Formula  Theory  Remark  Density (d) [g/cm3]
As30Ge19S29W22 glass  ML-r²SCAN+rVV10  a learned potential made the glass  6.2